ML estimates for known or invented materials (not simulated directly)

Formula	Symmetry	Functional	Remark	Highest optical phonon frequency at Γ [cm-1]
SrSc2SiO6	P212121	ML-r²SCAN	without LO-TO splitting	949
InNiSe (indium nickel selenide)	F-43m	ML-r²SCAN	without LO-TO splitting	199
BaLaPt₂O₅ (barium lanthanum platinum oxide)	P2/m	ML-r²SCAN+U	without LO-TO splitting	663
K₄SnBi₂F₁₄ (potassium tin bismuth fluoride)	P-1	ML-r²SCAN	without LO-TO splitting	542
Rb2BaGeTe4	I-42m	ML-r²SCAN+rVV10	without LO-TO splitting	203
GdFePRuO₇	P312	ML-r²SCAN+U	without LO-TO splitting	865
SrSiN₂	Pnnm	ML-r²SCAN+rVV10	without LO-TO splitting	1024
K₂In₂Hg₂Sb₂Se₇	R3m	ML-r²SCAN+rVV10	without LO-TO splitting	228
NaCrAgS4	P1	ML-r²SCAN+rVV10	without LO-TO splitting	496
SrCa₂V₂O₈ (strontium calcium vanadium oxide)	R-3m	ML-r²SCANh	without LO-TO splitting	922
K10Ta15P18N27	P3	ML-r²SCAN	without LO-TO splitting	1123
SrMnF4	I41/a	ML-r²SCAN+U	without LO-TO splitting	425
SrCoOS	Cmcm	ML-r²SCAN	without LO-TO splitting	627
SrTiCu₃WO₁₂	Cccm	ML-r²SCAN+U	without LO-TO splitting	909
Be(NH₂)F	Pna2₁	ML-r²SCAN	without LO-TO splitting	3561
Sr₇Ti(BO₃)₆	R-3	ML-r²SCAN	without LO-TO splitting	1338